Surrogate-model predictions

surrogate HSE06 gives a complex of substitutional Lu on the Zr site and Al at a site normally held by Zr at nearest-neighbour separation in monoclinic ZrO2 an association energy for Al_Zr(+1) + Lu_Zr(-1) → Al_Zr–Lu_Zr(0) of 1.39 eV.
surrogate hybrid DFT (HSE06) predicts that substitutional Se on the P site paired with a vanadium interstitial defect in zinc-blende InP (#216) has a pairing energy for Se_P^• + vanadium_i^•• ⇌ (Se_P-vanadium_i)^••• (energy cost of separating the pair) of -0.67 eV.
ML-predicted HSE06 gives Sn on B's site next to Ta on B's site in cubic BAs (F-43m) a binding energy (positive if they attract) (Sn_B(+1) + Ta_B(+2) → Sn_B–Ta_B(+3)) of -0.75 eV.
ML-predicted HSE06 predicts that the Ga_Al-N_O complex in corundum (Al2O3) has a binding energy for all-neutral constituents of 0.15 eV.
ML-estimated HSE06 gives the B_C-F_i complex in diamond a binding energy (positive if they attract) (B_C(-1) + F_i(-1) → B_C–F_i(-2)) of -1.4 eV.
ML-predicted HSE06 gives the 1NN complex of substitutional O on the S site with a single N interstitial in molybdenite (MoS2) (P63/mmc) a binding energy (positive if they attract) (O_S(0) + N_i(-1) → O_S–N_i(-1)) of 0.48 eV.
ML-estimated HSE06 predicts that Cl on Si's site next to interstitial Ni in silicon has a complex binding energy for total charge +1 of 0.49 eV.
estimated HSE06 gives F in place of one O atom next to a Si_Sn substitution in litharge-type SnO a complex binding energy with E_F at the valence band's top of 0.08 eV.
ML-HSE06 predicts that a Ti atom occupying a Si site paired with interstitial Ni in 4H-SiC has a pair binding energy (Ti_Si(0) + Ni_i(0) → Ti_Si–Ni_i(0)) of 0.55 eV.
ML-HSE06 gives a complex of a Ti atom occupying a Hf site and substitutional W on the Hf sublattice in polar orthorhombic HfO2 a binding energy of the neutral pair of 0.13 eV.
ML-estimated HSE06 predicts that the nearest-neighbour configuration of an interstitial N atom and a single Si atom replacing Ga in beta-Ga2O3 has a binding energy for all-neutral constituents of 1.99 eV.
ML-estimated HSE06 gives a vacant N site adjacent to substitutional Hf on the Ga site in wurtzite GaN (P63mc) a binding energy at E_F = the valence band's top of -1.43 eV.
estimated HSE06 gives a complex of Ni in place of one In atom and Zn on the In site in bixbyite In2O3 (Ia-3) a binding energy (positive if they attract) (Ni_In(+1) + Zn_In(-1) → Ni_In–Zn_In(0)) of 0.75 eV.
surrogate HSE06 gives the Cd_Zr substitutional defect with substitutional As on the Zr site as its nearest neighbour in HfZrO4 (Pc) (an ordered alloy) a binding energy (positive if they attract) (As_Zr(+1) + Cd_Zr(-1) → As_Zr–Cd_Zr(0)) of 0.56 eV.
estimated HSE06 gives a hafnium atom occupying a silicon site next to a sodium atom at an interstitial site in β-Si3N4 a binding energy (positive if they attract) (Fermi level at mid-gap) of 0.25 eV.
surrogate HSE06 gives an extra Ni atom between lattice sites next to Ga at a site normally held by S in bulk 2H-WS2 a binding energy (positive if they attract) (Ga_S(0) + Ni_i(0) → Ga_S–Ni_i(0)) of 0.94 eV.